Estimates for ideal, clean interfaces

## RbTmO<sub>2</sub>(10-11) with a RhTe(10-11) overlayer
ML-predicted r2SCAN+rVV10 results
remark: this method failed a lab check: work of separation
work per unit area to separate the interface into two free surfaces: 0.8 J/m2

## Pt(111) with a NbB(111) overlayer
ML-predicted r2SCAN+rVV10 results
work per unit area to separate the interface into two free surfaces: 5 J/m2

## KTbS<sub>2</sub>(10-14) with a ZrRu(110) overlayer
ML-predicted r2SCAN+rVV10 results
remark: this method failed a lab check: work of separation
work per unit area to separate the interface into two free surfaces: 1.7 J/m2

## ZrN(100) with a Nb<sub>3</sub>Ge(100) overlayer
ML-predicted r2SCAN+rVV10 results
work per unit area to separate the interface into two free surfaces: 2.7 J/m2